Surrogate-model predictions

ML-predicted r2SCAN+rVV10 predicts that a cubic KMgF3(100)/tetragonal K2UO4(001) stack has an interfacial work of separation of 0.46 J/m^2.
ML-predicted r2SCAN+rVV10 predicts that an orthorhombic LaGaO3(100)/cubic K2SiF6(110) stack has an interfacial work of separation of 0.54 J/m^2.
ML-predicted r2SCAN+rVV10 gives I4/mcm Hf2Ge(112) on Fm-3m Ir2P(100) an interfacial work of separation of 5.13 J/m^2.
ML-predicted r2SCAN+rVV10 gives an orthorhombic AuSn4(010)/cubic BaSnO3(100) stack (remark: this method failed a lab check: work of separation) an interfacial work of separation of 0.93 J/m^2.
ML-predicted r2SCAN+rVV10 predicts that a β-Co(100)/hexagonal Hf(10-10) stack has an interfacial work of separation of 4.64 J/m^2.
ML-predicted r2SCAN+rVV10 predicts that an orthorhombic PrScO3(101)/cubic MgS(100) stack has an interfacial work of separation of 1.13 J/m^2.
ML-predicted r2SCAN+rVV10 predicts that a cubic TiRu(110)/orthorhombic LaLuO3(111) stack (remark: this method failed a lab check: work of separation) has an interfacial work of separation of 1.85 J/m^2.
ML-predicted r2SCAN+rVV10 gives a B2 NdCd(100)/tetragonal CuGaS2(110) stack (remark: this method failed a lab check: work of separation) an interfacial work of separation of 2.2 J/m^2.
ML-predicted r2SCAN+rVV10 predicts that an orthorhombic Zr3AlN(021)/orthorhombic VB(010) stack has an interfacial work of separation of 4.64 J/m^2.
ML-predicted r2SCAN+rVV10 gives a hexagonal Nb5N6(0001)/hexagonal HfB2(0001) stack an interfacial work of separation of 3.21 J/m^2.
ML-predicted r2SCAN+rVV10 gives a cubic HoTe(100)/hexagonal ScB2(11-20) stack an interfacial work of separation of 1.74 J/m^2.
ML-predicted r2SCAN+rVV10 gives a cubic ScB12(110)/α-GaF3(01-12) stack (remark: this method failed a lab check: work of separation) an interfacial work of separation of 1.34 J/m^2.
ML-predicted r2SCAN+rVV10 predicts that a tetragonal WSi2(001)/orthorhombic Y4C5(110) stack has an interfacial work of separation of 2.6 J/m^2.
ML-predicted r2SCAN+rVV10 predicts that an orthorhombic ZrSi(010)/rhombohedral BiAlO3(11-20) stack (remark: this method failed a lab check: work of separation) has an interfacial work of separation of 1.82 J/m^2.
ML-predicted r2SCAN+rVV10 gives a tetragonal NbTe4(100)/chalcopyrite AgGaTe2(101) stack (remark: this method failed a lab check: work of separation) an interfacial work of separation of 0.33 J/m^2.
ML-predicted r2SCAN+rVV10 predicts that a CaF2-type NiSi2(111)/cubic SiC2N4(110) stack (remark: this method failed a lab check: work of separation) has an interfacial work of separation of 0.58 J/m^2.
ML-predicted r2SCAN+rVV10 gives a fcc Cu(111)/α-GaF3(0001) stack (remark: this method failed a lab check: work of separation) an interfacial work of separation of 1.41 J/m^2.
ML-predicted r2SCAN+rVV10 predicts that a hexagonal Zr(10-11)/rhombohedral KLaTe2(01-12) stack (remark: this method failed a lab check: work of separation) has an interfacial work of separation of 1.32 J/m^2.
ML-predicted r2SCAN+rVV10 predicts that a cubic Fe4N(110)/Co2Si-type Ni2Ge(100) stack has an interfacial work of separation of 4.23 J/m^2.
ML-predicted r2SCAN+rVV10 gives TiAl-ended antiperovskite-structured Ti3AlC(111) covered by TiN(001) (remark: this method has passed no lab check, and failed one on pairs that react) an interfacial work of separation of 2.69 J/m^2.
ML-predicted r2SCAN+rVV10 predicts that Fd-3m ScNi2(111) on Cmcm Hf3AlN(001) has an interfacial work of separation of 3.95 J/m^2.
ML-predicted r2SCAN+rVV10 predicts that a tetragonal TiAl(101)/orthorhombic LaBO3(011) stack (remark: this method failed a lab check: work of separation) has an interfacial work of separation of 1.03 J/m^2.
ML-predicted r2SCAN+rVV10 gives Pm-3m TbZn(100) on Pm-3m LaSn3(111) an interfacial work of separation of 1.98 J/m^2.
ML-predicted r2SCAN+rVV10 gives a cubic CoGa(110)/CsCl-type YAg(111) stack an interfacial work of separation of 2.52 J/m^2.